Approximate values from a learned model for possibly hypothetical materials:

With ML-r2SCAN+rVV10 with HSE06 band edges, we obtain for BaGeF6(01-12) [R-3m]/InSe(0001) [P-6m2] an E_v(BaGeF6) - E_v(InSe) of -4.83 eV.